Properties predicted by machine learning for possibly hypothetical materials.

compound	functional	remark	valence offset (film less substrate) [eV]
orthorhombic YF3(010)/zircon-type HfSiO4(101) heterojunction	ML-r²SCAN+rVV10 with HSE06 band edges	-	-3.08
P3121 GeO2(10-11) on Cmme Pb2OClF(001)	ML-r²SCAN+rVV10 with HSE06 band edges	-	-2.17
hexagonal Na3As(0001)/tetragonal InGaSb2(100) [zincblende (110)] heterojunction	ML-r²SCAN+rVV10 with HSE06 band edges	-	-0.44
SnSe(100) (Pnma)/orthorhombic PbCl2(001) heterojunction	ML-r²SCAN+rVV10 with HSE06 band edges	-	2.58
cubic BN(110)/cubic RbH(110) heterojunction	ML-r²SCAN+rVV10 with HSE06 band edges	-	-0.69
orthorhombic ScAlO3(100)/monoclinic HfS3(001) heterojunction	ML-r²SCAN+rVV10 with HSE06 band edges	-	-0.96
cubic BaF2(111)/orthorhombic GeSe(100) heterojunction	ML-r²SCAN+rVV10 with HSE06 band edges	-	-4.45
perovskite GdGaO3(001)/tetragonal ScPO4(110) heterojunction, lattice match 2	ML-r²SCAN+rVV10 with HSE06 band edges	4f levels left out	0.65
cubic NaCl(100)/cubic Si(110) heterojunction	ML-r²SCAN+rVV10 with HSE06 band edges	-	-3.40
trigonal Li2CeN2(0001)/rhombohedral AlF3(01-12) heterojunction	ML-r²SCAN+rVV10 with HSE06 band edges	-	7.04
cubic CsAu(100)/NaCl-type LuN(100) heterojunction	ML-r²SCAN+rVV10 with HSE06 band edges	-	-0.70
cubic NaBr(100)/orthorhombic BaZnF4(010) heterojunction	ML-r²SCAN+rVV10 with HSE06 band edges	-	2.64
orthorhombic GeF2(100)/cubic GaAs(110) heterojunction, lattice match 2	ML-r²SCAN+rVV10 with HSE06 band edges	-	-2.23
P4/nmm LaOCl(001) on R-3c Al2O3(0001)	ML-r²SCAN+rVV10 with HSE06 band edges	-	-1.14
cubic TiCoSb(110)/rhombohedral LaCuO2(01-12) heterojunction	ML-r²SCAN+rVV10 with HSE06 band edges	-	1.81
trigonal Cs2PtC2(10-10)/perovskite TmScO3(100) heterojunction	ML-r²SCAN+rVV10 with HSE06 band edges	4f levels left out	3.92
Fm-3m SnF3(110) on F-43m SiC(110)	ML-r²SCAN+rVV10 with HSE06 band edges	-	-0.96
F-43m InP(100) on Pbcn CaNb2O6(100)	ML-r²SCAN+rVV10 with HSE06 band edges	-	3.21
hexagonal CdSe(11-20)/tetragonal MgH2(100) heterojunction	ML-r²SCAN+rVV10 with HSE06 band edges	-	1.47
tetragonal AuI(001)/hexagonal GaN(11-20) heterojunction	ML-r²SCAN+rVV10 with HSE06 band edges	-	1.01
orthorhombic La3TaO7(100)/PtSe(110) (P42/mmc) heterojunction, lattice match 2	ML-r²SCAN+rVV10 with HSE06 band edges	-	-1.35
P63mc AlN(0001)A on P63/mmc K3Bi(0001)	ML-r²SCAN+rVV10 with HSE06 band edges	-	-2.25
cubic GeTe(100)/cubic Cu3NbSe4(100) heterojunction	ML-r²SCAN+rVV10 with HSE06 band edges	-	1.12
monoclinic PrNbO4(110)/β-Mg2Si(110) heterojunction	ML-r²SCAN+rVV10 with HSE06 band edges	4f levels left out	-4.08